Estimated by a model fitted to DFT

With ML-HSE06, we obtain for C on O's site next to Mo on La's site in hexagonal La2O3 (P-3m1) an association energy for C(O) (q = +4) + Mo(La) (q = +1) -> (C(O)–Mo(La)) (q = +5) (positive if bound) of 1.03 eV.
Calculations on substitutional B on the Zr site adjacent to substitutional Cd on the Zr site in ordered Hf0.5Zr0.5O2 (Pc) (an ordered alloy) with ML-predicted HSE06 (remark: shallow levels aren't counted) yield an E(−1/−3) - E_VBM of 1.64 eV.
Calculations on substitutional K on the Hf site adjacent to a Co interstitial defect in zircon-type HfSiO4 with surrogate HSE06 yield an association energy for K(Hf) (q = -3) + Co(i) (q = +2) -> (K(Hf)–Co(i)) (q = -1) (positive if bound) of 2.92 eV.
With ML-predicted HSE06, we obtain for substitutional C on the N site adjacent to substitutional Fe on the B site in c-BN an association energy for C(N) (q = -1) + Fe(B) (q = 0) -> (C(N)–Fe(B)) (q = -1) (positive if bound) of 0.07 eV.
With estimated HSE06, we obtain for Sn on Zr's site next to interstitial Mn in monoclinic ZrO2 (P21/c) an association energy for Sn(Zr) (q = 0) + Mn(i) (q = +2) -> (Sn(Zr)–Mn(i)) (q = +2) (positive if bound) of 0.31 eV.
With ML-HSE06, we obtain for substitutional Ca on the In site adjacent to substitutional W on the In site in cubic InP (F-43m) (remark: shallow levels aren't counted) an E(+1/0) - E_VBM of 0.97 eV.
Calculations on a vacancy of C next to interstitial Cu in C (Fd-3m) with ML-predicted HSE06 yield an association energy for V(C) (q = 0) + Cu(i) (q = +1) -> (V(C)–Cu(i)) (q = +1) (positive if bound) of 4.31 eV.
With ML-predicted HSE06, we obtain for a substitutional Bi impurity adjacent to a N interstitial defect in alpha-Ge (remark: shallow levels aren't counted) an E(+1/0) - E_VBM of 0.15 eV.
With estimated HSE06, we obtain for substitutional Si on the Ga site adjacent to a N monovacancy in hexagonal GaN an association energy for neutral pair from neutral constituents (positive if bound) of 0.3 eV.
Calculations on substitutional Sr on the Hf site adjacent to a K interstitial defect in baddeleyite-type HfO2 with surrogate HSE06 yield an association energy for Fermi level at the conduction band minimum (positive if bound) of 0.4 eV.
With estimated r2SCAN, we obtain for C hopping between interstitial positions in rutile GeO2 (charge state +2) a migration barrier of 1.73 eV.
With ML-estimated HSE06, we obtain for Ca on Si's site next to interstitial Cu in diamond cubic Si (Fd-3m) (remark: shallow levels aren't counted) an E(+1/0) - E_VBM of 0.42 eV.
Calculations on substitutional Ga on the Sn site adjacent to substitutional Na on the Sn site in rutile SnO2 (P42/mnm) with estimated HSE06 (remark: shallow levels aren't counted) yield an E(0/−1) - E_VBM of 1.02 eV.
With ML-predicted HSE06, we obtain for substitutional Sn on the Al site adjacent to a N interstitial defect in alpha-Al2O3 an association energy for Sn(Al) (q = +1) + N(i) (q = -1) -> (Sn(Al)–N(i)) (q = 0) (positive if bound) of 0.92 eV.
Calculations on Sn migration by the vacancy mechanism in SiC (F-43m) (3C, on C's site, paired with a vacancy of C, charge 0) with ML-r2SCAN yield a migration barrier of 6.33 eV.
Calculations on substitutional Te on the O site adjacent to substitutional Y on the Ga site in InGaZnO4 (P2/m) (an ordered alloy) with surrogate HSE06 yield an association energy for Te(O) (q = 0) + Y(Ga) (q = 0) -> (Te(O)–Y(Ga)) (q = 0) (positive if bound) of 0.17 eV.
With ML-predicted HSE06, we obtain for interstitial Cr next to interstitial K in alpha-quartz SiO2 (P3221) an association energy for Cr(i) (q = 0) + K(i) (q = +1) -> (Cr(i)–K(i)) (q = +1) (positive if bound) of 0.5 eV.
Calculations on substitutional B on the Mg site adjacent to substitutional Se on the O site in B1 MgO with ML-predicted HSE06 yield an association energy for B(Mg) (q = 0) + Se(O) (q = 0) -> (B(Mg)–Se(O)) (q = 0) (positive if bound) of 1.51 eV.
Calculations on substitutional Ag on the Zn site adjacent to substitutional C on the S site in zinc-blende ZnS (F-43m) with ML-estimated HSE06 (remark: shallow levels aren't counted) yield an E(−1/−2) - E_VBM of 1.82 eV.
With ML-HSE06, we obtain for In on Si's site next to Zr on Si's site in Si2N2O (Cmc21) (remark: shallow levels aren't counted) an E(0/−1) - E_VBM of 1.14 eV.
Calculations on V(B)-mediated Nb(B) diffusion in zinc-blende BAs (charge state -2) with ML-predicted HSE06 yield a migration barrier of 3.72 eV.
Calculations on substitutional B on the Al site adjacent to a Mn interstitial defect in wurtzite AlN with ML-predicted HSE06 yield an association energy for neutral pair from neutral constituents (positive if bound) of 1.04 eV.
With ML-estimated HSE06, we obtain for substitutional B on the Si site adjacent to substitutional P on the Si site in zinc-blende Si0.5Ge0.5 (F-43m) (an ordered alloy) an association energy for neutral pair from neutral constituents (positive if bound) of 1.38 eV.
Calculations on Se migration by the vacancy mechanism in TiN (Fm-3m) (rock-salt, on N's site, paired with a vacancy of N) with ML-r2SCAN yield a migration barrier of 3.67 eV.